Formula; Space group; Functional; High-frequency relative permittivity
SrLuCuS3; Cmcm, No. 63; ML-r2SCAN meta-GGA; 6.0
Li2Ge12O25; P1; ML-HSE06 hybrid DFT; 3.0
BaGe2B2O8; Pnma; ML-HSE06 hybrid DFT; 2.8
Sr2DyTaO6; I4/m, No. 87; ML-r2SCAN meta-GGA; 4.1